tetragonal TiSc16Er2C2S11 (space group I4mm) / ML-r2SCAN+rVV10 / shear modulus 68 GPa
YSn3 contact on Ge(111) / ML-r2SCAN meta-GGA / specific interfacial energy 0.13 J m-2